A fitted model's guesses for real and hypothetical materials:

ML-r2SCAN meta-GGA run on Al3MnNbSc in P6_3mc finished: resistivity times mean free path along best axis = 36 ×10⁻¹⁶ Ω m²
ML-r²SCAN+U run on C4H6MnO5 in Pna2_1 finished: Poisson ratio = 0.31
ML-r2SCAN meta-GGA run on Ni2Fe2Cr in P-1 finished: interband ε2 (1 eV) = 45
ML-r2SCAN meta-GGA run on Mo2IrSe2 in P21/m finished: resistivity times mean free path along best axis = 14 ×10⁻¹⁶ Ω m²
ML-r2SCAN meta-GGA run on LiMn28Al7Fe35 in R-3m finished: resistivity times mean free path along worst axis = 41 ×10⁻¹⁶ Ω m²
ML-r2SCAN meta-GGA run on Rh6TiGe in P4/mmm finished: interband ε2 (1 eV) = 54
ML-r²SCAN+rVV10 with HSE06 band edges run on CaSe in Fm-3m, Mn on Ca's site (remark: further charges may be stable) finished: transition level below conduction band (+1/0) = 2.8 eV
ML-r2SCAN meta-GGA run on AlCuSi3Pd in Pm finished: interband ε2 (1.5 eV) = 21